Task: estimate the ML-r²SCAN result for ScB3S6 (P-6c2).
Answer: electronic permittivity by r2SCAN 5.20

Task: estimate the ML-r²SCAN result for Mo3 Ni1 Pt2 Sc3 (P4/mmm, No. 123).
Answer: bulk modulus 171 GPa

Q: What does ML-r²SCAN+rVV10 give for Ce1 Rb4 S10 Sb2 Sr1 (P-1, No. 2)?
A: The formation energy is -1.31 eV/atom.

Task: estimate the ML-r²SCAN result for Al5 Ir3 Pd2 Rh5 Ta5 (I-4m2, No. 119).
Answer: resistivity at 300 K 35.3 μΩ cm